Crystal & Space group & Method & Refractive index at long wavelengths \\
\hline
SbSeCl & Pnma, orthorhombic & ML-r2SCAN+rVV10 shifted to the HSE06 gap & 2.92 \\
Ba$_2$PH & P2$_1$/c, monoclinic & ML-r2SCAN+rVV10 shifted to the HSE06 gap & 2.59 \\
In$_4$Br$_7$ & R$\bar{3}$m, rhombohedral & ML-r2SCAN+rVV10 shifted to the HSE06 gap & 2.09 \\
Ca$_{10}$H$_{11}$N$_3$O$_2$ & P$\bar{1}$, triclinic & ML-r2SCAN+rVV10 shifted to the HSE06 gap & 1.94 \\